Predictions of a model fitted to DFT for real and hypothetical materials (not simulated directly).

Te₂SeO₇(100) (#31) (from the bulk band edges) was studied in ML-r2SCAN meta-GGA, where its valence band maximum below the vacuum level equals 7.35 eV. Hf₂Ge (211) (I4/mcm) deposited on MgPSe₃ (0001) (R-3) was studied in ML-r2SCAN+rVV10 (remark: this method failed a lab check), where its work of separation W_sep equals 1.59 J m-2. Y₅ThN₆ (#12) was studied in ML-r2SCAN, quasi-harmonic to first order, where its direction-averaged linear expansion coefficient αL(300 K) computed with the r2SCAN functional equals 7.8 ppm/K. Within ML-r2SCAN meta-GGA, Ca₃Y₅Mn₆Ga₆Co₈ (#38) is found to have a bulk modulus B0 of 74 GPa. The dilute limit of Y doping in A15 W was studied in ML-r2SCAN meta-GGA, where its heat of solution with respect to the pure elemental solute equals 2.91 eV. Within ML-r2SCAN+rVV10, amorphous La–Si–Hf–O–N (26.6 at.% La, 16.7 at.% Si, 1.8 at.% Hf, 11 at.% O and 43.9 at.% N) (remark: a learned potential made the glass) is found to have an energy of formation of -1.92 eV/atom. BaRbF₈ (#5) was studied in ML-r2SCAN meta-GGA, where its formation energy per atom equals -1.90 eV/atom. Co₂CrGd₃(PO₄)₆ (#160) was studied in ML-r2SCAN+U, where its electron band mass equals 27.6 mₑ. Zn(SCN)₂ (#15) (T/K = 300) was studied in ML-r2SCAN meta-GGA, where its lattice thermal conductivity κl in the absence of isotopic disorder equals 1.28 W/m-K. Mn₆NiGePd₁₀ (#99) was studied in ML-r2SCAN meta-GGA, where its formation energy per atom equals -0.43 eV/atom. AgSbS₂ (#15) was studied in ML-HSE06, on the structure from r2SCAN+rVV10, where its optical dielectric constant ε∞ calculated with HSE06 equals 7.79. Within ML-r2SCAN+rVV10, GaBrCl (#12) is found to have an electron band mass of 0.70 mₑ. Within an ML model of the study of a defect (r2SCAN, against HSE06's band edges, with one trapped carrier's self-interaction removed), a H interstitial in Ca₃GeO₄Cl₂ (#62) (remark: further charges may be stable) is found to have an E_f(defect) at EF = (EV + EC)/2 for the most favorable chemical potentials of 0.95 eV. Within ML-r2SCAN meta-GGA, largely disordered Rh3La on amorphous HfO2 (remark: a learned potential made the glass; this method failed a lab check) is found to have a metal gate effective work function of 3.98 eV. Sc₅Ir₄Zn (#123) was studied in ML-r2SCAN meta-GGA, where its formation energy per atom equals -0.99 eV/atom. Within ML-r2SCAN meta-GGA, the interface between TaGe₂ and ZnSe (110) is found to have an interfacial energy per unit area (γ_int) of 1.22 J m-2. MgW₃N₄ (#221) was studied in ML-r2SCAN meta-GGA, where its bulk modulus B0 equals 314 GPa. Sn₄Si₂TeSe₂S₅ (#1) was studied in ML-r2SCAN+rVV10, where its formation energy per atom equals -0.50 eV/atom. Rb₃InBi₂ (#72) was studied in ML-r2SCANh, where its estimated E_gap equals 0.73 eV. Within ML-r2SCAN+rVV10, amorphous Bi–Si–Ba–O (20.2 at.% Bi, 12.4 at.% Si, 6.2 at.% Ba and 61.2 at.% O) (remark: a learned potential made the glass) is found to have an energy of formation of -2.21 eV/atom. Substitutional Dy on the Ag site in BaCa₃Ag₂Te₂O₁₂ (#2) was studied in ML-r2SCAN with HSE06 band edges (remark: further charges may be stable; 4f levels left out), where its charge-state transition level (1+/0) referenced to the VBM equals 1.32 eV. Within ML-r2SCAN+rVV10, Cu (111) deposited on Al₂SiO₅ (101) (remark: this method failed a lab check) is found to have a work of separation W_sep of 0.71 J m-2. a crystalline CuRh electrode on amorphous HfO₂, with 4.5 O/nm² at the interface was studied in ML-r2SCAN meta-GGA (remark: a learned potential made the glass; this method failed a lab check), where its metal gate effective work function equals 5.60 eV. amorphous Si–P–O (31.8 at.% Si, 1.3 at.% P and 66.9 at.% O) was studied in ML-r2SCAN+rVV10 (remark: a learned potential made the glass), where its Young's modulus E equals 66 GPa.